Surrogate-model predictions.

ML-r²SCAN with HSE06 band edges gives a Br_S center in magnesium scandium sulfide thiospinel (remark: further charges may be stable) a charge-state transition level (+/0) referenced to the VBM of 2.6 eV.
ML-r²SCAN with HSE06 band edges predicts that a Si_Al center in tetragonal AgHg2AlS4 [I-42m, #121] (remark: further charges may be stable) has a charge-state transition level (+/0) referenced to the VBM of 1.5 eV.
ML-HSE06 hybrid DFT predicts that P on Ga's site in Ga2O3 [C2/m] (remark: further charges may be stable) has a charge-state transition level (+/0) referenced to the VBM of 3.8 eV.
ML-r²SCAN with HSE06 band edges predicts that an As_Sr center in orthorhombic SrCaSi [Pnma, #62] (remark: further charges may be stable) has a charge-state transition level (+/0) referenced to the VBM of 0.6 eV.
ML-HSE06 hybrid DFT predicts that a Fe_Zn center in orthorhombic Cd2ZnSe2S [Cmc21, #36] (remark: further charges may be stable) has a charge-state transition level (+/0) referenced to the VBM of 0.6 eV.
ML-DD-RSH-CAM gives a H_i center in hexagonal W2MoSe6 [P-6m2, #187] (remark: further charges may be stable) a charge-state transition level (+/0) referenced to the VBM of 1.1 eV.
ML-r²SCAN with HSE06 band edges predicts that a Mo_Mg center in orthorhombic magnesium molybdate (MgMoO4) [Cmcm, #63] (remark: further charges may be stable) has a charge-state transition level (+/0) referenced to the VBM of 4.3 eV.
ML-HSE06 hybrid DFT predicts that a Zn_Se center in orthorhombic CaZnSe2 [Pmn21, #31] (remark: further charges may be stable) has a charge-state transition level (+/0) referenced to the VBM of 1.7 eV.
ML-HSE06 hybrid DFT predicts that In on Mg's site in AgMg2InSe4 [I-42m] (remark: further charges may be stable) has a charge-state transition level (+/0) referenced to the VBM of 2.2 eV.
ML-DD-RSH-CAM gives a Si_i center in rhombohedral Ga6Si5 [R-3c, #167] (remark: further charges may be stable) a charge-state transition level (+/0) referenced to the VBM of 0.5 eV.
ML-DD-RSH-CAM predicts that a V_P center in orthorhombic CaSi2O2P2 [Pbcn, #60] (remark: further charges may be stable) has a charge-state transition level (+/0) referenced to the VBM of 2.0 eV.
ML-HSE06 hybrid DFT gives a Si_B center in hexagonal boron phosphide (BP) [P63mc, #186] (remark: further charges may be stable) a charge-state transition level (+/0) referenced to the VBM of 1.7 eV.